Values estimated by a neural network (not calculations)

- Ca2CdHgPb2F12 (space group P43): ML-r2SCAN estimated E_g^SOC 3.38 eV
- Na₃Ca₃BiP₂ (space group P6̄2m, hexagonal): ML-r2SCAN+rVV10 shifted to the HSE06 gap double refraction for 589 nm light 0.130
- La₃O (space group P6₃22, hexagonal): ML-r2SCAN universal anisotropy factor A_U 0.38
- Mn₂CdO₃ (space group P4₂/mmc, tetragonal): ML-r2SCAN+U maximum atomic magnetic moment μ_max 4.0 Bohr magnetons
- Ho₄Al₉Ga₃Si₈Pt₂ (space group P4̄m2, tetragonal): ML-r2SCAN elastic modulus (E) 127 GPa
- SnTeSO5 (space group C2/c): ML-r2SCAN shifted to the HSE06 gap birefringence in the long-wavelength limit 0.123
- SrSi₂B₄RuRh₁₁ (space group C2/m, monoclinic): ML-r2SCAN spin polarisation at the Fermi level -3 %
- Ag₂CrO₄ (space group I4̄2m, tetragonal): ML-r2SCAN first-order pressure coefficient of the electronic gap -59 meV/GPa
- TmFeGe (space group P6₃/mmc, hexagonal): ML-r2SCAN ħω_p (max) 2.83 eV
- La₃AuSn₃ (space group C2/m, monoclinic): ML-r2SCAN imaginary part of the interband dielectric function at 3 eV 12.8
- Ru (0001) on top of antifluorite-type Na₂O (111): ML-r2SCAN+rVV10 interfacial distance 2.98 Å
- Hf₁₀ZnFe₈Pd (space group I4̄m2, tetragonal): ML-r2SCAN imaginary part of the interband dielectric function at 3 eV 17.6